Estimates, from a fitted model

compound | ML-estimated volume per atom V₀ [Å³]
Er5O12Re2 12.84
C4H2P2OBr4 20.8
La3OPt (Pm-3m) 24.3
C4CoF12S2Sb2 15.84
Na3Ti3Cd4Hg5Te15 31.1
Br12La6NaW 33.4
EuF6Ta2 14.67
Ba0.49TlTi0.51S2 27.1
Mo6O30P4Pb3Rb6 16.35
SbBrF10 15.32
CsF10Y3 14.75
Ba6Re2P6O 28.0
ScSi4Os4 14.29
H9C4SN4 9.70
DyO9Sr3V2 14.72
Cd0.91Ni0.09S 23.6